Estimates, from a fitted model

# ML-estimated bandgap [eV]; ML-estimated enthalpy of formation [eV per atom]; ML-estimated compression modulus [GPa]
Ru0.99Tb0.01S1.95: 1.4 -0.72 191
LiO11Sc7: 6.0 -3.78 159
GeP2: 1.5 -0.11 41.5
In0.1Sn0.9Bi2Te4 [R-3m, rhombohedral]: 0.25 -0.26 33.8
O7TiV2: 2.3 -2.61 58
Sr4ZrRuO8: 1.0 -2.97 139
Ga0.77In0.23As0.93Sb0.07: 0.9 -0.36 68
Na3SbTe3: 1.5 -0.72 16.9
Zn6S2Cl2O3: 3.2 -1.46 59
InSnAgS4: 1.6 -0.56 62
C4H10Ir: 4.3 -0.10 14.1
Na16NbP2F4 [P21/c, monoclinic]: 1.6 -1.16 23.2
Nb2H15N6Br7: 2.6 -0.64 14.0
BiCr0.15S0.85O: 1.0 -1.01 57
SbCNCl4Se: 3.0 -0.28 9.8
KGa5Te8: 1.5 -0.57 23.3
Eu2Te3Cu: 1.1 -1.35 39.2
V3Ba9WH3O18: 1.7 -2.73 77
Ce0.97Ho0.03ErS3: 1.3 -2.38 83
Cu0.61In1.39Se2.5: 1.0 -0.57 38.7
K0.2Rb0.8V2I3O13: 2.3 -1.24 32.5
KLi1.4Rb0.6BO3: 5.6 -2.36 45.6
Hf0.6365Zr0.0335Se2: 1.1 -1.24 43.3
SrLa2ZnO5: 4.7 -3.19 117